Compound; Space group; System; Method; Remark; VBM depth below vacuum [eV]
NiP2O4; P21/c; (011) surface, from the bulk band edges; ML-r²SCAN+U; -; 6.87
Cs2PbTe2(010) surface; Ibam, orthorhombic; from the bulk band edges; ML-r2SCAN; -; 3.62
BeTiAs2(100) surface; Im-3, cubic; from the bulk band edges; ML-r2SCAN; -; 5.05
ordered Ga0.5Al0.5As(110) surface; I-42d, tetragonal; from the bulk band edges; ML-r2SCAN; -; 5.38
Ag2IrF6; P-3m1; (01-11) surface, from the bulk band edges; ML-r2SCAN; -; 6.86
SiHBr(20-1) surface; P2_1/m, monoclinic; from the bulk band edges; ML-r²SCAN+rVV10; -; 5.95
NbWO4(010) surface; P2/c, monoclinic; from the bulk band edges; ML-r²SCAN+U; -; 4.96
KYbO2; R-3m; (10-14) surface, from the bulk band edges; ML-r2SCAN; -; 3.50
Rb3CdB5O10(001) surface; P2_1/c, monoclinic; from the bulk band edges; ML-r2SCAN; -; 5.51
SrAl2(P2O7)2(10-1) surface; P-1, triclinic; from the bulk band edges; ML-HSE06; -; 8.92
AgCrF4(010) surface; Pmna, orthorhombic; from the bulk band edges; ML-HSE06; -; 6.53
CaTe2O7(100) surface; Imma, orthorhombic; from the bulk band edges; ML-r2SCAN; -; 8.12
LaP2(10-2) surface; P2_1/c, monoclinic; from the bulk band edges; ML-HSE06; -; 3.99
Zn2Sn2As3P(110) surface; C2, monoclinic; from the bulk band edges; ML-HSE06; -; 5.06
Sr12La3Sc2Zn3Ru3O30(021) surface; Cmcm, orthorhombic; from the bulk band edges; ML-r2SCAN; -; 4.18
CaB2O4(111) surface; Pnma, orthorhombic; from the bulk band edges; ML-HSE06; -; 7.75
Tb4B4O11F2(001) surface; C2/c, monoclinic; from the bulk band edges; ML-HSE06; 4f levels left out; 7.79
K2ZrPb2Cl10(001) surface; P2, monoclinic; from the bulk band edges; ML-HSE06; -; 7.67
Mn5O8(110) surface; C2/m, monoclinic; from the bulk band edges; ML-r²SCAN+U; -; 6.04
Cu2MnGeS4(110) surface; Pmn2_1, orthorhombic; from the bulk band edges; ML-r2SCAN; -; 5.09
Ho2Ru4O11(10-1) surface; C2/c, monoclinic; from the bulk band edges; ML-r2SCAN; 4f levels left out; 5.34
Nb2Pt3S8; Pbam; (010) surface, from the bulk band edges; ML-HSE06; -; 6.06
Ca2GaSbO6(10-1) surface; P2_1/c, monoclinic; from the bulk band edges; ML-r2SCAN; -; 7.02
LiCoPtS4(011) surface; Imma, orthorhombic; from the bulk band edges; ML-HSE06; -; 5.42